At the ML-r2SCAN+rVV10 level, F-43m ZnS(110) on Pa-3 PdSb2(100) (remark: this method failed a lab check) shows a work of separation (WoS) of 0.46 J/m².